Predictions of a model fitted to DFT for real and hypothetical materials (not first-principles results):

Compound & Symmetry & Case & Functional & Remark & Result \\
\hline
Co₂La & No. 62 & (112) surface plane & ML-r2SCAN & - & workfunction 2.92 eV \\
Li2FeIn2 & R-3m & - & ML-r2SCAN & - & shear modulus μ 29.5 GPa \\
LiPbB5O10 & P21/c & - & ML-r2SCAN & - & bulk modulus B 89 GPa \\
Tl₂Sc₂SnS₆ & No. 12 & - & ML-HSE06 & - & predicted Eg 1.35 eV \\
Nb₃Sn on AlGaN₂(101̄0) & - & - & ML-r2SCAN & - & interfacial energy 1.26 J/m2 \\
InSn₃As₂Se₂ & No. 11 & - & ML-r2SCAN & - & E_f -0.28 eV atom⁻¹ \\
monolayer TiS3 on Os(10-10) & - & - & ML-r2SCAN+rVV10 with HSE06 band edges & this method failed a lab check & Ec − EF at the interface 0.08 eV \\
FeCo₆ & No. 139 & (103) surface plane & ML-r2SCAN & - & workfunction 4.57 eV \\
CaYGaCO₆ & No. 7 & - & ML-r2SCAN & - & ion-clamped dielectric constant (r²SCAN) 3.66 \\
Al₄Fe₉Sn₈Pt₃ & No. 35 & (201) surface plane & ML-r2SCAN & - & γ_surf 1.22 J/m2 \\
ZrBi on GaSb(001) & - & - & ML-r2SCAN & - & interfacial energy 0.30 J/m2 \\
NaLiSnTe₂ & No. 62 & - & ML-r2SCAN+rVV10 & - & E_f -0.76 eV atom⁻¹ \\